Note: every value here is a machine-learned estimate of the named method's result; none was calculated or measured. Some random noise has been added.

Estimated relaxed work of separation for W(110) in contact with C-ended W2C(110) (ζ-Fe2N structure) across an interface containing 0.45 ML of O (remark: this method has passed no lab check, and failed one on pairs that react) (estimated r2SCAN+rVV10): about 1.9 J/m².
The estimated r2SCAN functional places the relaxed separation work for the Pt(001)/Li-ended γ-LiAlO2-type LiAlO2(101) junction incorporating P impurities at 5.6e14 cm⁻² (remark: not checked against measurements) at about 0.8 J/m2.
The table lists the estimated r2SCAN+rVV10 work of separation after relaxation for the interface between Ru(0001) and tugarinovite-type MoO2(100) containing C impurities at 1.1e15 cm⁻² (remark: this method has passed no lab check, and failed one on pairs that react) as about 1.38 J/m².
Note on the interface between Rh(001) and AlF3(10-10) (rhombohedral trifluoride structure) containing 5.0e14 Zr atoms per square centimetre (remark: not checked against measurements): interfacial work of separation (both surfaces relaxed, impurity retained by the one that binds it more strongly) with estimated r2SCAN is about 1.0 J/m².
The estimated r2SCAN prediction for the relaxed separation energy per unit area of the Co(0001)/MgWO4(010) (wolframite structure) junction incorporating 7.3 F atoms per square nanometre (remark: not checked against measurements) is 0.5 J/m².
Question: For Au(001) on antifluorite-type Li2O(110) with 7.9e14 atoms/cm² of S where the two meet (remark: this method failed a lab check: a work of adhesion's change between two substrates), what is the relaxed work of separation (cost per unit area of detaching the film, with the impurity on the more favourable face) in estimated r2SCAN+rVV10? Answer: 1.1 J/m².
Here the relaxed separation work for In(101) on N-ended TaN(0001) (tungsten carbide structure) with S at an areal density of 4.5 nm^-2 where the two meet (remark: not checked against measurements) is given by estimated r2SCAN as 0.7 J/m2.
With exchange and correlation described by estimated r2SCAN+rVV10, the work of separation (relaxed, with the impurity staying on whichever surface gives the lower energy) for Cu(111) deposited over an amount of O equivalent to 0.20 ML on SrO-ended cubic perovskite-type SrTiO3(001) (remark: this method failed a lab check: a work of adhesion's change between two substrates) is 0.7 J/m².
The estimated r2SCAN data give the separation energy per unit area (after relaxation, impurity kept on the side that minimizes the energy) for an interface holding an amount of O equivalent to 0.67 ML between Mo(110) and Sr-ended orthorhombic perovskite-type SrZrO3(101) (remark: not checked against measurements) as 1.0 J/m2.
For an interface holding O at an areal density of 8.2 nm^-2 between Cr(110) and Zr-ended Zr2SnC(0001) (211 MAX structure) (remark: not checked against measurements), we find the estimated r2SCAN relaxed interfacial work of separation to be 2.0 J/m².
With exchange and correlation described by estimated r2SCAN, the separation energy per unit area (after relaxation, impurity kept on the side that minimizes the energy) for the Pb(001)/Sn-ended 211 MAX-type Zr2SnC(0001) stack with 7.3e14 atoms/cm² of C between the layers (remark: not checked against measurements) is 0.67 J/m².
When the Ag(111)/TaN-ended ε-Fe2N-type Ta2N(-12-11) stack with 0.80 ML of F between the layers (remark: this method has passed no lab check, and failed one on pairs that react) is treated with estimated r2SCAN+rVV10, the relaxed separation energy per unit area is 0.4 J/m2.
We consider Cu(111) bonded to Hf-ended HfB2(0001) (aluminium diboride structure) with P at 0.69 monolayer coverage in between (remark: this method has passed no lab check, and failed one on pairs that react), for which the estimated r2SCAN+rVV10 relaxed work of adhesion is 2.08 J/m2.
What does estimated r2SCAN+rVV10 give for the relaxed adhesion energy (work per area to split the interface, minimized over which surface keeps the impurity) of the Rh(001)/La2O3(0001) (A-type sesquioxide structure) stack with 8.4 atoms/nm² of H between the layers (remark: this method failed a lab check: a work of adhesion's change between two substrates)? 1.25 J/m².
In the case of a layer of CuAu(101) on a substrate of MoO2(-101) (tugarinovite structure) with 7.4 Cr atoms per square nanometre sandwiched between them (remark: not checked against measurements), the film-substrate work of separation (including relaxation, with the impurity remaining on the surface where it is more stable) from estimated r2SCAN is 1.6 J/m2.
Next is the Al3Sc(111)-on-Zr-ended aluminium diboride-type ZrB2(0001) interface carrying 2.7 C atoms per square nanometre (remark: not checked against measurements), where estimated r2SCAN puts the work of separation (relaxed separated slabs minus the joined interface, per unit area, with the impurity on its preferred side) at 3.5 J/m2.
With estimated r2SCAN+rVV10, the work of separation (relaxed, with the impurity staying on whichever surface gives the lower energy) for the Pt(001)/zircon-type HfSiO4(100) boundary decorated with 1/3 ML of O (remark: this method failed a lab check: a work of adhesion's change between two substrates) is 1.3 J/m2.
